The (011) surface of SrTa4Sn4O15 (Cmc21) was studied in ML-r2SCAN, where its VBM depth below vacuum equals 5.70 eV.
Within ML-r2SCAN, a (001) slab of LiSrAs (#129) is found to have a VBM depth below vacuum of 2.37 eV.
Within ML-r2SCAN, a (101) slab of KAlGeO4 (#62) is found to have a VBM depth below vacuum of 5.32 eV.
Within ML-r2SCAN, the (100) surface of B4C (Cc) is found to have a VBM depth below vacuum of 5.32 eV.
The (151) surface of SrB2O4 (Cccm) was studied in ML-r2SCAN, where its VBM depth below vacuum equals 6.06 eV.
Within ML-r2SCAN+rVV10, a (100) slab of Cs2Ge2Se5 (#15) is found to have a VBM depth below vacuum of 5.02 eV.
The (101) surface of Cs10MgPaP8Br4F7 (P21/m) was studied in ML-r2SCAN+rVV10, where its VBM depth below vacuum equals 3.05 eV.
The (100) surface of Cs2BaMo2O8 (C2/c) was studied in ML-r2SCAN, where its VBM depth below vacuum equals 5.90 eV.
Within ML-r2SCAN+rVV10, a (100) slab of PdZrF8 (#29) is found to have a VBM depth below vacuum of 9.56 eV.
The (110) surface of K3TaSe4 (I-43m) was studied in ML-r2SCAN+rVV10, where its VBM depth below vacuum equals 4.28 eV.
A (101) slab of Sr3Al2P4 (#15) was studied in ML-r2SCAN+rVV10, where its VBM depth below vacuum equals 3.96 eV.
Within ML-r2SCAN, a (010) slab of silicon nitride (#31) is found to have a VBM depth below vacuum of 6.40 eV.
Within ML-r2SCAN, the (001) surface of SrGaAlO4 (Imma) is found to have a VBM depth below vacuum of 5.13 eV.
The (001) surface of SrTlVGa4Si2S14 (P21/m) was studied in ML-r2SCAN+rVV10, where its VBM depth below vacuum equals 5.53 eV.
The (0001) surface of NaBaS2 (P3121) was studied in ML-r2SCAN, where its VBM depth below vacuum equals 3.39 eV.
Within ML-r2SCAN, the (112) surface of Sr3MnCl8 (I4/mmm) is found to have a VBM depth below vacuum of 6.93 eV.
The (110) surface of MnFe3S4 (P-43m) was studied in ML-r2SCAN, where its VBM depth below vacuum equals 5.16 eV.
A (010) slab of Ba2CrWO6 (#14) was studied in ML-r2SCAN, where its VBM depth below vacuum equals 3.63 eV.
The (01-12) surface of LiGdO2 (R-3m) was studied in ML-r2SCAN, where its VBM depth below vacuum equals 4.79 eV.
A (101) slab of AgCd2BS4 (#121) was studied in ML-r2SCAN+rVV10, where its VBM depth below vacuum equals 5.93 eV.
Within ML-r2SCAN+rVV10, a (10-1) slab of Y3BiSe6 (#11) is found to have a VBM depth below vacuum of 5.38 eV.
A (100) slab of MgWN2O4F6 (#59) was studied in ML-r2SCAN+rVV10, where its VBM depth below vacuum equals 7.95 eV.
Within ML-r2SCAN, a (11-22) slab of SrAs2O6 (#162) is found to have a VBM depth below vacuum of 7.05 eV.
The (110) surface of BaGeSb2O6 (Pa-3) was studied in ML-r2SCAN, where its VBM depth below vacuum equals 5.28 eV.
Within ML-r2SCAN, a (110) slab of LiB3O2N2 (#115) is found to have a VBM depth below vacuum of 5.56 eV.
A (100) slab of CuMg2V2O8 (#14) was studied in ML-r2SCAN+U+rVV10, where its VBM depth below vacuum equals 7.82 eV.
A (11-2) slab of BaMgSn2Se6 (#15) was studied in ML-r2SCAN, where its VBM depth below vacuum equals 5.73 eV.
Within ML-r2SCAN+rVV10, a (11-20) slab of Sr2In2TeS4 (#164) is found to have a VBM depth below vacuum of 4.60 eV.
Within ML-r2SCAN, a (010) slab of CeMg2PaZnSbN4 (#2) is found to have a VBM depth below vacuum of 3.65 eV.
A (111) slab of ZnBa3O4 (#225) was studied in ML-r2SCAN, where its VBM depth below vacuum equals 2.91 eV.
A (120) slab of Sr5OS4 (#82) was studied in ML-r2SCAN, where its VBM depth below vacuum equals 4.16 eV.
A (20-1) slab of RbFeS2 (#15) was studied in ML-r2SCAN, where its VBM depth below vacuum equals 4.50 eV.